Estimated by a model fitted to DFT

surrogate r2SCAN+rVV10 gives a CuPd(110)/Pt-terminated PtCoO₂(0001) stack (remark: this method has passed no lab check, and failed one on pairs that react) a work of separation of 4.88 J/m².